Estimated by a model fitted to DFT

According to surrogate HSE06, an interstitial Si atom and Pd at a site normally held by Si side by side in silicon has a binding energy for Pd_Si(0) + Si_i(+1) → Pd_Si–Si_i(+1) of 2.34 eV. At the estimated HSE06 level, the Mg-on-Ge substitution as a nearest neighbour of the O interstitial in diamond-cubic Ge (space group Fd-3m) (remark: shallow levels aren't counted) shows a 0/-2 thermodynamic level (from VBM) of 0.1 eV. At the surrogate HSE06 level, the Cl_O-Sb_Al pair in alpha-Al2O3 (space group R-3c) (remark: shallow levels aren't counted) shows a +3/+1 charge-state transition energy above the VBM of 4 eV. According to ML-HSE06, substitutional C on the Si site next to Ni at a site normally held by C in 4H-SiC has an equilibrium binding energy at the valence band's top of 2.23 eV. At the ML-predicted HSE06 level, the Ba-on-Hf substitution paired with the Hf-on-O substitution at nearest-neighbour distance in monoclinic HfO2 (space group P21/c) shows a reaction energy gain for Ba_Hf(-2) + Hf_O(-1) → Ba_Hf–Hf_O(-3) of 0.59 eV. According to estimated HSE06, Te on O's site next to interstitial H in rutile SnO2 has a binding energy (attraction positive) for Te_O(+4) + H_i(+1) → Te_O–H_i(+5) of -0.87 eV. At the estimated HSE06 level, C at an interstitial site paired with substitutional Ge on the Ga site at nearest-neighbour distance in wurtzite GaN (space group P63mc) (remark: shallow levels aren't counted) shows a E(+3/+2) − E_VBM of 0.58 eV. According to ML-predicted HSE06, a complex of a N_O substitution and interstitial chlorine in bixbyite Sc2O3 (remark: shallow levels aren't counted) has a 0/-1 thermodynamic level (from VBM) of 3.85 eV. At the ML-HSE06 level, a complex of Si substituting for Al and a Fe_i interstitial in wurtzite AlN (remark: shallow levels aren't counted) shows a depth of the +3/+2 level below the CBM of 5.05 eV. At the ML-estimated HSE06 level, a complex of Ga replacing a Si atom and N in place of one Si atom in SiGe, ordered as zinc blende (the real alloy is random) (remark: shallow levels aren't counted) shows a (-1/-2) level measured from the valence band maximum of 1.01 eV. According to ML-estimated HSE06, an O_S substitution paired with a Zn_Mo substitution in molybdenite (MoS2) (space group P63/mmc) has a neutral-state association energy of 0.38 eV. At the ML-predicted HSE06 level, La replacing a Ga atom next to Li on the Zn site in crystalline InGaZnO4, with Ga and Zn ordered in rows shows a binding energy of the complex formed via La_Ga(0) + Li_Zn(-1) → La_Ga–Li_Zn(-1) of 0.15 eV. According to ML-HSE06, a complex of a scandium atom occupying a hafnium site and silicon in place of one zirconium atom in Hf0.5Zr0.5O2 in hafnia's polar orthorhombic form, with Hf and Zr in alternate (001) planes has a binding energy of the -3 complex of -0.13 eV. At the surrogate HSE06 level, the nearest-neighbour configuration of Ti substituting for Sn and one Cr atom in an interstitial position in litharge-type SnO shows a binding energy for all-neutral constituents of 0.23 eV. According to ML-predicted HSE06, Mn substituting for Cu in the first coordination shell of B occupying one Cu site in cuprite (Cu2O) (remark: shallow levels aren't counted) has a +2/+1 transition level relative to the CBM (downward) of 1.18 eV. At the ML-estimated HSE06 level, Cd on La's site next to Sr on La's site in hexagonal La2O3 shows a binding energy (positive if they attract) (between neutral defects) of 0.63 eV.